Predictions of a model fitted to DFT for real and hypothetical materials.

| Formula | Symmetry | Method | Stiffness coefficient c12 [GPa] |
|---|---|---|---|
| Cd₈InGa₃Ge₄S₂₀ | No. 10 | ML-r2SCAN | 32 |